A fitted model's guesses for possibly hypothetical materials (not simulated directly).

| Crystal | Theory | Remark | n-SBH [eV] |
|---|---|---|---|
| 1L-WSe2 supported on IrO2(110) | ML-r²SCAN+rVV10 with HSE06 band edges | this method failed a lab check | 1.75 |